Learned estimates of DFT results for materials that may not exist.

With ML-r2SCAN, we obtain for amorphous 94.2ZrO₂·3.7In₂O₃·2.1B₂O₃ (remark: a learned potential made the glass) a zero-frequency dielectric constant of 22.9.

Calculations on amorphous 85.2La₂O₃·14.8SrO with ML-r2SCAN (remark: a learned potential made the glass) yield a zero-frequency dielectric constant of 25.2.

Calculations on amorphous Lu53Se47 with ML-r2SCAN (remark: a learned potential made the glass) yield a zero-frequency dielectric constant of 16.0.

With ML-r2SCAN, we obtain for amorphous 47ZrO₂·43TiO₂·10BaO (remark: a learned potential made the glass) a zero-frequency dielectric constant of 23.5.